Machine-learning estimates for real and hypothetical materials (not first-principles results).

According to ML-r2SCAN+rVV10 shifted to the HSE06 gap, RbAsSiS4 (P21/m) has a refractive index at 589 nm of 2.4.
At the ML-r2SCAN shifted to the HSE06 gap level, Sn<sub>2</sub>Tl<sub>3</sub>PuO<sub>6</sub> (C2/m, no. 12) shows a refractive index at 589 nm of 3.0.
At the ML-r2SCAN+rVV10 shifted to the HSE06 gap level, Li<sub>2</sub>Cd<sub>7</sub>P<sub>8</sub>I<sub>6</sub> (C2/m, no. 12) shows a refractive index at 589 nm of 3.0.
At the ML-r2SCAN+rVV10 shifted to the HSE06 gap level, Li<sub>3</sub>K<sub>2</sub>AgSb<sub>2</sub> (R-3m, no. 166) shows a refractive index at 589 nm of 3.5.
At the ML-r2SCAN shifted to the HSE06 gap level, BaMg<sub>2</sub>AsN (Cmcm, no. 63) shows a refractive index at 589 nm of 3.2.
At the ML-r2SCAN+rVV10 shifted to the HSE06 gap level, Au2NpBr6 (R-3) shows a refractive index at 589 nm of 2.3.
According to ML-r2SCAN shifted to the HSE06 gap + spin-orbit coupling, Li<sub>9</sub>Ca<sub>2</sub>Te<sub>3</sub>H<sub>7</sub> (P1, no. 1) has a refractive index at 589 nm of 2.3.
At the ML-r2SCAN+rVV10 shifted to the HSE06 gap level, NaRb<sub>2</sub>PaTe<sub>4</sub> (P2/m, no. 10) shows a refractive index at 589 nm of 3.0.
According to ML-r2SCAN shifted to the HSE06 gap, ordered Hg<sub>0.25</sub>Zn<sub>0.75</sub>F<sub>2</sub> (Cm, no. 8) has a refractive index at 589 nm of 1.6.
At the ML-r2SCAN shifted to the HSE06 gap level, K(IF<sub>5</sub>)<sub>2</sub>(HF<sub>2</sub>) (I4/mcm, no. 140) shows a refractive index at 589 nm of 1.6.
At the ML-r2SCAN shifted to the HSE06 gap level, RbNaY<sub>2</sub>Se<sub>4</sub>O<sub>16</sub> (Pmma, no. 51) shows a refractive index at 589 nm of 1.7.
At the ML-r2SCAN+rVV10 shifted to the HSE06 gap level, C4H9KO7 (P-1) shows a refractive index at 589 nm of 1.6.
According to ML-r2SCAN shifted to the HSE06 gap, K<sub>4</sub>GeO<sub>4</sub> (P-1, no. 2) has a refractive index at 589 nm of 1.6.
At the ML-r2SCAN+rVV10 shifted to the HSE06 gap level, C<sub>6</sub>H<sub>8</sub>MnO<sub>4</sub>S<sub>2</sub> (P2<sub>1</sub>2<sub>1</sub>2, no. 18) shows a refractive index at 589 nm of 1.7.
According to ML-r2SCAN+rVV10 shifted to the HSE06 gap, C<sub>13</sub>H<sub>18</sub>As<sub>2</sub>O<sub>4</sub> (Cc, no. 9) has a refractive index at 589 nm of 1.7.
At the ML-r2SCAN+rVV10 shifted to the HSE06 gap level, Ba6ZrSe8 (Fm-3m) shows a refractive index at 589 nm of 2.4.
At the ML-r2SCAN+rVV10 shifted to the HSE06 gap level, C<sub>9</sub>H<sub>12</sub>Bi<sub>2</sub>O<sub>3</sub>S (P-1, no. 2) shows a refractive index at 589 nm of 2.1.
According to ML-r2SCAN shifted to the HSE06 gap, Mg<sub>2</sub>Be<sub>4</sub>Sn<sub>5</sub>As<sub>14</sub> (Ama2, no. 40) has a refractive index at 589 nm of 4.2.
According to ML-r2SCAN+U shifted to the HSE06 gap, Gd<sub>2</sub>FeF<sub>8</sub> (C2/m, no. 12) has a refractive index at 589 nm of 1.6.
According to an ML model of an independent-particle absorption spectrum (r2SCAN, shifted to HSE06's gap), K3NaBi4Te8 (R-3m) has a refractive index at 589 nm of 4.9.
At the ML-r2SCAN shifted to the HSE06 gap level, Hf3GeO8 (I-42m) shows a refractive index at 589 nm of 2.1.
At the ML-r2SCAN+rVV10 shifted to the HSE06 gap level, KTlBr<sub>4</sub> (I4<sub>1</sub>/a, no. 88) shows a refractive index at 589 nm of 2.1.
At the ML-r2SCAN+rVV10 shifted to the HSE06 gap level, CsRb<sub>3</sub>Te<sub>16</sub>IrAu<sub>3</sub> (P-3m1, no. 164) shows a refractive index at 589 nm of 4.4.
According to ML-r2SCAN+rVV10 shifted to the HSE06 gap, NaTaSiO5 (C2/c) has a refractive index at 589 nm of 1.9.